Q: What does ML-r²SCAN give for Ba9Sr3Ca4Al8Zn24 (P4/mbm)?
A: The interband ε2 (5 eV) is 4.11.